At the ML-r2SCAN+rVV10 level, FrMgP [P-1] shows an isotopically pure average lattice thermal conductivity at room temperature (r2SCAN, BTE) of 1.42 W/m-K.